Estimates, from a fitted model

Columns: ML-estimated formation enthalpy [eV/atom]; ML-estimated mean atomic volume [Å³ per atom]
V2FeSi: -0.46, 12.3
SnIr3 (Pm-3m): -0.15, 15.3
Ce2W5: 0.06, 19.6
LiCu2: -0.06, 13.1
Ti2.82Hf0.18N1.29 (R-3m): -1.27, 13.1
LuSn3: -0.46, 25
K3Er2Sb3: -0.77, 35
Ta0.46S0.46As: -0.63, 18.0
CsAuBr4: -0.88, 36
Sc2SeO2: -3.31, 14.4
BeSi5: 0.03, 17.1
LaFe (Pm-3m): 0.04, 24
TeF2: -1.66, 18.1
Cr2Sn2Te5: -0.31, 28
MnAlRh2: -0.72, 13.7
MgSb2: -0.27, 30
Ba4HfSn3: -0.65, 38
Li2SF4: -2.46, 12.8
Na2F3: -2.46, 13.0
NdEuO3: -3.60, 15.0
W0.1Pt1.9: 0.00, 15.1
ZnTeO4: -1.38, 11.2
Al2GeO4: -2.82, 12.3
La5Ru2: -0.27, 30